Surrogate-model predictions

At the ML-predicted hybrid DFT (HSE06) level, Sc on Zr's site next to interstitial Co in monoclinic ZrO2 in P21/c shows an E_b for Sc_Zr^{-} + Co_i^{-} ⇌ (Sc_Zr–Co_i)^{2-} (positive = bound) of 0.12 eV.

According to ML-hybrid DFT (HSE06), a defect pair of Li at an interstitial site and a substitutional Fe impurity at the Hf site (Li_i–Fe_Hf) in monoclinic HfO2 has an E_b for Fermi energy at the conduction band edge (positive = bound) of 0.65 eV.

According to ML-hybrid DFT (HSE06), Be on Cu's site next to Sn on Cu's site in Cu2O in Pn-3m has an E_b for neutral defects (positive = bound) of 0.7 eV.

At the surrogate hybrid DFT (HSE06) level, a defect pair of H at an interstitial site and a substitutional Se impurity at the O site (H_i–Se_O) in bixbyite Sc2O3 shows an E_b for Se_O^{0} + H_i^{-} ⇌ (Se_O–H_i)^{-} (positive = bound) of 0.25 eV.